AgAuLaCa (Amm2)
functional: ML-r2SCAN
cohesive energy including spin-orbit coupling: 3.69 eV per atom

ScRh4Si (C2/m)
functional: ML-r2SCAN
cohesive energy including spin-orbit coupling: 5.69 eV per atom

SnLiNaAs₂S₆ (P4/mmm)
functional: ML-r²SCAN+rVV10
cohesive energy including spin-orbit coupling: 3.32 eV per atom

Ru₂Hf (Fd-3m)
functional: ML-r2SCAN
cohesive energy including spin-orbit coupling: 6.53 eV per atom

NaLaWMoO8 (I-4)
functional: ML-r2SCAN
cohesive energy including spin-orbit coupling: 6.13 eV per atom

Sn₂IrCa₃ (Pnma)
functional: ML-r2SCAN
cohesive energy including spin-orbit coupling: 3.78 eV per atom

ZrCdAg₂O₄ (Fmm2)
functional: ML-r2SCAN
cohesive energy including spin-orbit coupling: 4.61 eV per atom

Au₂BiCoF₁₂ (R3m)
functional: ML-r²SCAN+rVV10
cohesive energy including spin-orbit coupling: 3.21 eV per atom